ZnAlPSe (R3m), lithium on the zinc site / an ML model of the study of a defect (r2SCAN, against HSE06's band edges, with one trapped carrier's self-interaction removed) (remark: further charges may be stable) / defect's formation energy in mid-gap, under the growth that favours it: 0.42 eV
PZn2 (C2/m), (20-1) surface plane / ML-RPBE / adsorption energy of OH by RPBE: 0.00 eV
largely disordered HfPt on amorphous ZrO2 / ML-r2SCAN (remark: a learned potential made the glass; this method failed a lab check) / effective work function: 3.66 eV
interface of KNbO3 with Ba0.5Pb0.5Sn0.25Ti0.75O3 on a (001) SrTiO3 substrate / an ML model of a dielectric-dependent hybrid + spin-orbit coupling (remark: this method failed a lab check) / electron barrier from the first layer into the second: 0.54 eV